Estimates for ideal, clean interfaces

Calculations on a cubic VTc (110)/orthorhombic ThS2 (100) junction with surrogate r2SCAN+rVV10 (remark: this method failed a lab check: work of separation) yield a work of separation of 2.2 J/m².
With surrogate r2SCAN+rVV10, we obtain for a hexagonal Pd2Si (10-10)/cubic Au (110) junction a work of separation of 2.64 J/m².
With surrogate r2SCAN+rVV10, we obtain for P-6m2 TaN(10-10) on P63/mmc Cd(10-11) a work of separation of 1.02 J/m².
With surrogate r2SCAN+rVV10, we obtain for a cubic ScNiBi (110)/trigonal Te (10-10) junction a work of separation of 1.41 J/m².
With surrogate r2SCAN+rVV10, we obtain for Cmcm Y3Ge4(001) on Cmce BaSiN2(010) (remark: this method failed a lab check: work of separation) a work of separation of 0.53 J/m².
With surrogate r2SCAN+rVV10, we obtain for F-43m NiMnSb(111) on P4/mmm K2PdCl4(201) (remark: this method failed a lab check: work of separation) a work of separation of 1.23 J/m².
Calculations on a tetragonal YSi2 (101)/cubic TiIr3 (110) junction with surrogate r2SCAN+rVV10 yield a work of separation of 4.92 J/m².
Calculations on a cubic LaPd3 (100)/cubic TiC (100) junction with surrogate r2SCAN+rVV10 yield a work of separation of 3.05 J/m².